# Properties predicted by machine learning for known or invented materials (not simulated directly)

| Compound | Space group | System | Method | Remark | Deepest defect level measured from the nearest band edge [eV] |
|---|---|---|---|---|---|
| BeCd3S4 | P-43m | P on S's site | ML-r2SCAN+rVV10, against HSE06's band edges | - | 1.19 |
| Ba<sub>2</sub>ErBiO<sub>6</sub> | #12 | Au at the Bi position (Au<sub>Bi</sub>) | ML-r2SCAN, against HSE06's band edges | 4f levels left out | 1.62 |